R-3m Bi2Te2S(0001) on I-42d CuGaS2(110) was studied in ML-r2SCAN+rVV10 with HSE06 band edges, where its valence offset (film less substrate) equals 0.1 eV.